Surrogate-model predictions

Formula, Method, Remark, Work of separation (WoS) [J m-2]
Pt6Si5(001) (P21/m)/PrCd(111) (Pm-3m), ML-predicted r2SCAN+rVV10, -, 3.05
SiTe2(0001) (P-3m1)/NbIr3(100) (Pm-3m), ML-predicted r2SCAN+rVV10, -, 2.9
CdZnTe2(100) (P-4m2) [zincblende (110)]/C(110) (Fd-3m), ML-predicted r2SCAN+rVV10, -, 1.58
ThNi2(10-10) (P6/mmm)/W2C(101) (Pbcn), ML-predicted r2SCAN+rVV10, -, 4.97
Ir3Si4(100) (Pnma)/BaO2(001) (I4/mmm), ML-predicted r2SCAN+rVV10, this method failed a lab check: work of separation, 2.59
BaZrO3(110) (Pm-3m)/AgI(110) (F-43m), ML-predicted r2SCAN+rVV10, -, 0.57
Sc2C(0001) (P-3m1)/Ba5Nb4O15(0001) (P-3m1), ML-predicted r2SCAN+rVV10, this method failed a lab check: work of separation, 1.9
P6/mmm TaB2(0001) on Pm-3m ScPt(110), ML-predicted r2SCAN+rVV10, -, 3.86
W(111) (Pm-3n)/Mo(111) (Im-3m), ML-predicted r2SCAN+rVV10, -, 5.71
TbMg(111) (Pm-3m)/PdSb2(111) (Pa-3), ML-predicted r2SCAN+rVV10, -, 2.96